To the reader: each result here is what a machine-learned model estimates the named functional would give, not a calculation or measurement. Some random noise has been added.

For the interface segregation energy for the Ta interstitial located at the Si(110)/BaGe6 boundary (remark: an idealized interface), the ML-estimated r2SCAN value is about -1.1 eV.
System: an extra Zr atom between lattice sites at an interface site in the Na/SiGe(110) stack (remark: an idealized interface); functional: ML-estimated r2SCAN; dopant segregation energy: -1.8 eV.
Entry for a single Cr interstitial at the interface between YB12 and Si(110) (remark: an idealized interface): ML-estimated r2SCAN segregation energy (minimum dopant energy over interface sites minus its energy within the semiconductor) = -2.4 eV.
Estimated binding energy (drop in energy from two distant neutral defects to one neutral pair) for the first-neighbour pair formed by Sn on the In sublattice and As at a site normally held by In in In2O3 (ML-estimated HSE06): 0.3 eV.
For the TiN(001)/ReB2(11-20) (rhenium diboride structure) interface with an amount of H equivalent to 0.38 ML (remark: this method has passed no lab check, and failed one on pairs that react), the work of separation (relaxed separated slabs minus the joined interface, per unit area, with the impurity on its preferred side) expected from ML-estimated r2SCAN+rVV10 is 1.4 J/m².
Density functional theory with ML-estimated HSE06 puts the pairing energy (isolated neutral defects minus neutral pair, positive if bound) for a single B interstitial paired with Y on the N sublattice at nearest-neighbour distance in orthorhombic Si2N2O at about 7.8 eV.
